Estimates for ideal, clean interfaces

We ran ML-predicted r2SCAN+rVV10 on cubic Ca (110)/cubic Mg₂Ge (110) (remark: this method failed a lab check: work of separation) and found that its work of separation is 1.3 J/m².

When cubic HfN (100)/cubic SrTe (100) is calculated with ML-predicted r2SCAN+rVV10 (remark: this method failed a lab check: work of separation), the work of separation is 0.7 J/m².

When WC-type MoP (101̄1)/hexagonal MnTe (0001) is calculated with ML-predicted r2SCAN+rVV10 (remark: this method failed a lab check: work of separation), the work of separation is 1.5 J/m².

When NaTl-type LiGa (110)/hexagonal Dy (0001) is calculated with ML-predicted r2SCAN+rVV10, the work of separation is 1.9 J/m².

We ran ML-predicted r2SCAN+rVV10 on fcc Pb (100)/tetragonal HfO₂ (100) (remark: this method failed a lab check: work of separation) and found that its work of separation is 0.6 J/m².

When Pm-3n Mo3Si(100) on Fm-3m PmPo(100) is calculated with ML-predicted r2SCAN+rVV10, the work of separation is 2.1 J/m².

We ran ML-predicted r2SCAN+rVV10 on cubic NiAl (110)/cubic K₂SiF₆ (110) (remark: this method failed a lab check: work of separation) and found that its work of separation is 0.4 J/m².

We ran ML-predicted r2SCAN+rVV10 on trigonal La₂O₂S (0001)/rhombohedral Sb₂Te₂Se (0001) and found that its work of separation is 0.4 J/m².

We ran ML-predicted r2SCAN+rVV10 on rhombohedral RbPrSe₂ (0001)/wurtz-stannite Cu₂HgSiS₄ (010) and found that its work of separation is 0.3 J/m².

We ran ML-predicted r2SCAN+rVV10 on the Y₂O₃ (110)–Fe (110) interface (remark: this method failed a lab check: a work of adhesion's change between two substrates) and found that its work of separation is 1.2 J/m².

When cuprite Cu₂O (110)/rhombohedral RbSmS₂ (101̄4) is calculated with ML-predicted r2SCAN+rVV10, the work of separation is 1.3 J/m².

We ran ML-predicted r2SCAN+rVV10 on Fm-3m CaF2(110) on Fm-3m Mg2Sn(110) and found that its work of separation is 0.8 J/m².